CdBeS₂ (Pmc2₁) was studied in ML-DFT (r2SCAN), where its hydrostatic bulk modulus equals 74 GPa.
Within ML-DFT (r2SCAN), Yb2CrNi3Bi2 (P4122) is found to have a transverse sound speed of 1.94 km/s.
Within ML-r²SCAN+SOC, Ra₄Nb₂SeO₁₂ (R3m) is found to have a valence spin splitting of 0.43 meV.
HfTa₂Nb₂ (R3̄m) was studied in ML-DFT (r2SCAN), where its states at Fermi level equals 1.42 per eV per atom.
Within ML-DFT (r2SCAN), SrY₄In₃Ir₅Rh (Pm) is found to have an elastic constant (C66) of 44.3 GPa.
samarium cobaltite perovskite was studied in ML-r²SCAN+U, where its strongest infrared line's intensity equals 654 km/mol.
Within ML-DFT (r2SCAN), Rh₄Zn₃P (I4/mmm) is found to have a colour CIELAB (L*) of 76.6.
Within ML-DFT (r2SCAN), Nd₂Ni₂Cd (P4/mbm) is found to have a colour CIELAB (L*) of 81.7.